# Estimates from a network trained on simulations for possibly hypothetical materials (not calculations)

ML-r2SCAN gives Ga2 Ge7 Mg3 (Cmmm, orthorhombic) an interband ε2 (1 eV) of 47.9.

ML-r2SCAN gives Li1 Se1 Y2 (Cmcm, orthorhombic) an interband ε2 (1 eV) of 24.0.

ML-r2SCAN gives ScInGa2 (P4/mmm) an interband ε2 (1 eV) of 25.1.

ML-r2SCAN gives Ca1 Ga2 Sc2 Sr1 (P-3m1, trigonal) an interband ε2 (1 eV) of 27.0.

ML-r2SCAN predicts that Ca2 Cu1 Ge7 (P4mm, tetragonal) has an interband ε2 (1 eV) of 27.5.

ML-r2SCAN gives Y2BaAu6 (C2/m) an interband ε2 (1 eV) of 27.7.

ML-r2SCAN gives Al1 In1 Rh4 Ti2 (Fmm2, orthorhombic) an interband ε2 (1 eV) of 27.3.

ML-r2SCAN gives MnV4Re3B16 (P6/mmm) an interband ε2 (1 eV) of 43.2.

ML-r2SCAN predicts that Ge4 Ni4 Sc2 Y1 (Immm, orthorhombic) has an interband ε2 (1 eV) of 19.4.

ML-r2SCAN gives Hf2Pd2Zn2AuAl (P-4m2) an interband ε2 (1 eV) of 36.3.

ML-r2SCAN gives Ca3 La5 (Cmmm, orthorhombic) an interband ε2 (1 eV) of 40.9.

ML-r2SCAN gives Ir4 Mg3 Sn1 Sr2 (P-4m2, tetragonal) an interband ε2 (1 eV) of 32.3.